Wherever a method is named below, the value is a machine-learned estimate of what it would give, not a calculation or measurement. Some random noise has been added.

ML-estimated r²SCAN+rVV10 predicts the relaxed work of adhesion for a film of Pt(001) on wurtzite-structured ZnO(10-10) with F impurities at 4.8e14 cm⁻² at the interface (remark: this method failed a lab check: a work of adhesion's change between two substrates) to be 1.0 J/m^2.
With ML-estimated HSE06, the attachment energy (one extra neutral interstitial joining a neutral cluster, positive if bound) for the dopant-decorated vacancy B3V in diamond cubic Si after capturing one Li atom in an interstitial position is 1.87 eV.
Using ML-estimated HSE06, we find that the interstitial detachment energy (cost of moving the added interstitial far from the cluster, all species neutral) for interstitial vanadium added to a vacant site bordered by four Se in substitutional positions in silicon-I is 0.46 eV.
Method: ML-estimated r2SCAN; property: segregation energy (minimum dopant energy over interface sites minus its energy within the semiconductor); structure: the Nb3Ir/Si(111) heterointerface hosting a single Cu interstitial (remark: an idealized interface); value: -1.1 eV.
Q: What is the ML-estimated HSE06 E<sub>b</sub> (neutral defects, isolated defects minus complex) for the tungsten–zirconium complex (W<sub>Ge</sub>–Zr<sub>Si</sub>) in zinc-blende Si<sub>0.5</sub>Ge<sub>0.5</sub> (an ordered alloy)? A: 1.9 eV.
The ML-estimated r2SCAN prediction for the work of separation (relaxed, with the impurity staying on whichever surface gives the lower energy) of the In(101)/ZrO2(101) (tetragonal zirconia type) interface with H at a coverage of 0.83 ML (remark: not checked against measurements) is 0.0 J/m^2.
The pair binding energy for neutral pair from neutral constituents (energy released on pairing) obtained with ML-estimated HSE06 for a tantalum interstitial defect next to a tungsten interstitial defect in zinc-blende SiGe (F-43m, modeled as an ordered alloy) is 0.8 eV.
For an extra Na atom between lattice sites at the junction of Li and Si(111) (remark: an idealized interface), the segregation energy (best interface site versus semiconductor bulk, negative values favour pile-up) expected from ML-estimated r2SCAN is about -1.20 eV.
The ML-estimated r²SCAN+rVV10 functional places the relaxed film-substrate work of separation for Pt(001) in contact with lithium niobate-structured LiNbO3(11-20) across an interface containing 6.1 atoms of Zr per square nanometre (remark: this method failed a lab check: a work of adhesion's change between two substrates) at 2.0 J/m^2.
The table lists the ML-estimated r2SCAN segregation energy per dopant atom for the Ru interstitial at the plane of contact between HfB2 and Si(001) (remark: an idealized interface) as -2.1 eV.
The ML-estimated r2SCAN number for the energy of segregation (dopant at the optimal interface site minus dopant in the semiconductor) of N on a host lattice site at the interface between ScZn12 (relaxed from COD 1527690) and Si(111) (remark: an idealized interface) is -1.5 eV.
Applied to a V_Ti-Cu_Ti pair in anatase TiO2, ML-estimated HSE06 gives the Eb for neutral defects (energy released on pairing) as -1.11 eV.
What does ML-estimated HSE06 give for the neutral-interstitial binding energy of an interstitial Li atom trapped by a cluster of four Ga substituted next to a vacancy in germanium (Ge)? about 1.14 eV.
The ML-estimated HSE06 result for the pair binding energy (energy cost of separating the pair) for neutral defects of the Hf_Sn–Mn_i complex in rutile tin(IV) oxide (#136) is 0.8 eV.
Within the ML-estimated r2SCAN approximation, the relaxed work of separation (impurity left on the energetically preferred surface) for the Re(0001)-on-TaN-terminated TaN(11-21) (ε-TaN type) interface carrying 12.4 atoms/nm² of S (remark: not checked against measurements) takes the value 1.4 J/m^2.
Going by ML-estimated HSE06, the neutral-interstitial binding energy for the Zn2V complex in diamond cubic elemental silicon after capturing the Li_i defect should be 1.95 eV.
The entry for As on the Si sublattice at an interface site in the Nb3Ge/SiGe(110) stack (remark: an idealized interface) records the ML-estimated r2SCAN interface segregation energy (referenced to the dopant inside the semiconductor, negative if the best interface site attracts it) as -1.1 eV.
For the binding energy of the complex (energy released on pairing) for neutral pair from neutral constituents for As on O's site next to As on Ti's site in rutile TiO2 (P42/mnm), the ML-estimated HSE06 value is about 1.7 eV.
